melt-quenched amorphous Sb₂₃Te₅₇S₂₀ (at.%); ML-r2SCAN+D3 (remark: a learned potential made the glass); formation energy 0.00 eV/atom
melt-quenched amorphous (TeO₂)₀.₈₉₅(Y₂O₃)₀.₁₀₅; ML-r2SCAN (remark: a learned potential made the glass); formation energy -1.79 eV/atom
amorphous Sb53Al43Ti4 oxide; ML-r2SCAN (remark: a learned potential made the glass); formation energy -2.35 eV/atom
melt-quenched amorphous As₃₅Sb₈Te₄₇Se₁₀ (at.%); ML-r2SCAN+D3 (remark: a learned potential made the glass); formation energy 0.08 eV/atom